formula & symmetry & theory & remark & result \\
\hline
Mg(NH3)2Ag4 & P21 & ML-r2SCAN + spin-orbit coupling & - & r2SCAN gap with the coupling 0.96 eV \\
Al$_4$Ca$_5$Ag & C2/m, #12 & ML-DFT-r2SCAN & probably metallic, and in good metals electrons carry most of the heat & minimum lattice thermal conductivity 0.683 W/(m K) \\
HfSnO$_4$ & I4$_1$md, #109 & ML-r2SCAN shifted to the HSE06 gap & - & refractive index at 589 nm (along c) 2.06 \\
CeRhGa & Pnma, #62 & ML-DFT-r2SCAN & - & permittivity at 633 nm (ε2) 20.6 \\